Surrogate-model predictions

Q: What does ML-estimated r2SCAN+rVV10 give for CoAl(110) on an AlF$_{3}$(11−20) (rhombohedral trifluoride structure) substrate (remark: this method failed a lab check: a work of adhesion's change between two substrates)?
A: The separation work is 0.46 J/m2.

Task: estimate the ML-estimated r2SCAN+rVV10 result for a film of Ag(110) [Fm-3m] on ScGe(010) [Cmcm].
Answer: ideal work of separation (W$_{sep}$) 2.06 J/m2

Q: What does ML-estimated r2SCAN+rVV10 give for a film of KTbS$_{2}$(10-14) [R-3m] on Mg$_{2}$Si(111) [Fm-3m]?
A: The ideal work of separation (W$_{sep}$) is 0.81 J/m2.

Task: estimate the ML-estimated r2SCAN+rVV10 result for a film of CoGa(110) [Pm-3m] on Mg(0001) [P6$_{3}$/mmc].
Answer: ideal work of separation (W$_{sep}$) 2.04 J/m2

Task: estimate the ML-estimated r2SCAN+rVV10 result for a film of LaRu$_{2}$(100) [Fd-3m] on ScAs(100) [Fm-3m].
Answer: ideal work of separation (W$_{sep}$) 2.3 J/m2

Q: What does ML-estimated r2SCAN+rVV10 give for a film of K$_{3}$AuO(100) [Pm-3m] on LiBr(100) [Fm-3m]?
A: The ideal work of separation (W$_{sep}$) is 0.3 J/m2.

Q: What does ML-estimated r2SCAN+rVV10 give for a film of B$_{13}$C$_{2}$(01-15) [R-3m] on ScAl$_{3}$(100) [Pm-3m]?
A: The ideal work of separation (W$_{sep}$) is 3.32 J/m2.

Task: estimate the ML-estimated r2SCAN+rVV10 result for a film of NiS(02-21) [R3m] on VNi$_{3}$(001) [I4/mmm].
Answer: ideal work of separation (W$_{sep}$) 3.4 J/m2